Estimates for ideal, clean interfaces

hexagonal NbB2(0001)/orthorhombic BaCO3(100) interface by ML-estimated r²SCAN+rVV10 (remark: this method failed a lab check: work of separation) -> work of separation (WoS) 1.34 J m-2
tetragonal Nb5Se4(110)/cubic HfO2(111) interface by ML-estimated r²SCAN+rVV10 (remark: this method failed a lab check: work of separation) -> work of separation (WoS) 0.84 J m-2
α-BiNbO4(010)/tetragonal Ba3SiO5(110) interface by ML-estimated r²SCAN+rVV10 -> work of separation (WoS) 1.49 J m-2
hexagonal Mg(10-10)/tetragonal Ir3Si(101) interface by ML-estimated r²SCAN+rVV10 -> work of separation (WoS) 3.46 J m-2